Predictions of a model fitted to DFT (not simulated directly)

We ran ML-r2SCAN+rVV10 on cubic RbI(100) with a cubic Fe₃Al(100) overlayer (remark: this method failed a lab check) and found that its ideal work of separation is 0.4 J/m^2.
We ran ML-r2SCAN+rVV10 on cubic Ge(111) with an orthorhombic BaSi₂O₅(100) overlayer (remark: this method failed a lab check) and found that its ideal work of separation is 0.3 J/m^2.